{"compound": "CsLiSe", "space_group": "#129", "system": "interchange of one Cs atom and one Li atom, charge: 0", "method": "ML-r2SCAN", "E_f (close antisite pair) [eV]": 2.53}
{"compound": "NaTmGe", "space_group": "#62", "method": "ML-HSE06", "remark": "4f levels left out", "predicted VBM–CBM gap [eV]": 0.62}
{"compound": "amorphous SiO2/HfO2 with a mixed-oxide dipole layer (50% Ac, 50% Sr)", "method": "ML-r2SCAN", "remark": "a learned potential made the glass; this method failed a lab check; the HfO2 is largely crystalline", "ΔV_T [V]": -0.920}
{"compound": "La5Hf3Cr9Ni5As16 (10-10) surface", "space_group": "#186", "method": "ML-r2SCAN", "specific surface energy [J/m²]": 1.16}